These calculated values have been blurred a little, so none is exact.

Property: transition level ε(3+/+) measured from the VBM; system: the (C_{O}–Zr_{Hf}) defect complex in m-hafnium oxide; approximate DFT-HSE06 value: about 2.79 eV.
The predicted Em (3D, upper bound) for migration of the As interstitial in trigonal SiO₂ (silica) (P3₂21, α-quartz, -1 charge state), using approximate DFT-r2SCAN, is about 0.92 eV.
Entry for the a-Al₂O₃–RuSc interface (remark: a learned potential made the glass): approximate DFT-r2SCAN unrelaxed W_sep = 3.2 J/m².
Entry for the (Si_{Hf}–W_{Hf}) defect complex in monoclinic HfZrO₄ (HZO) (Pc, an ordered alloy) (remark: some electrons of Si_Hf–W_Hf(-3) may be the host's own): approximate DFT-HSE06 transition level ε(−/3−) measured from the VBM = about 4.91 eV.
The entry for Sc_Ga or Sc_In at the In₀.₅Ga₀.₅As/InP(001) interface (0.72×10¹⁴ per cm²) records the approximate DFT-r2SCAN E_seg (relative to bulk InP) as about -0.1 eV.
Using approximate DFT-r2SCAN, we find that the highest saddle-point energy for solute jumps for vacancy-mediated Sc diffusion on the Al sublattice in cubic AlAs (aluminum arsenide) (F4̄3m, zinc-blende, -3 charge state) is about 0.5 eV.
When the a-Al₂O₃–crystalline Cu₃Nb interface, with 2 interfacial O atoms per nm² (remark: a learned potential made the glass) is treated with approximate DFT-r2SCAN, the unrelaxed W_sep is about 2.95 J/m².
For the E_bind (energy cost of separating the pair) for In_{Zn}⁺ + N_{O}⁻ -> (In_{Zn}-N_{O})⁰ of In on Zn's site next to N on O's site in wurtzite ZnO (P63mc), approximate DFT-r2SCAN yields about 0.88 eV.
Using approximate DFT-r2SCAN, we find that the Em (3D, upper bound) for vacancy-mediated Mg diffusion on the La sublattice in trigonal La₂O₃ (lanthanum oxide) (P3̄m1, hexagonal, -4 charge state) (remark: The guest and the vacancy have formal charges of one sign, so they may repel, and be kept together only by the definition) is about 1.09 eV.
Result for the (Na_{Mg}–V_{O}) defect complex in periclase (magnesium oxide), approximate DFT-HSE06 level, E_bind (energy cost of separating the pair) for neutral defects: about 4.1 eV.
Within the approximate DFT-HSE06 approximation, the metastable transition level ε(+/0) measured down from the CBM for a vacancy of Zn next to interstitial H in zinc-blende ZnS (F-43m) (remark: the host may rearrange around v_Zn–H_i(+1)) takes the value 2.3 eV.
Approximate DFT-HSE06 puts the transition level ε(+/0) measured down from the CBM for the (Be_{C}–V_{C}) defect complex in diamond (carbon) at about 4.94 eV.
With approximate DFT-r2SCAN, the 3D migration energy barrier Em for Ru migration by the interstitial mechanism in Y2O3 (Ia-3, bixbyite, charge +2) (remark: At the highest saddle the closed shell isn't the lowest electronic state; If the spin changes on the way, to 2 unpaired electrons, the barrier in r2SCAN could be as low as 3.00 eV; If the spin changes on the way, to 2 unpaired electrons, the barrier in HSE06 could be as low as 3.08 eV; If the spin changes on the way, to 4 unpaired electrons, the barrier in r2SCAN in the smaller cell could be as low as 3.35 eV) is 3.9 eV.
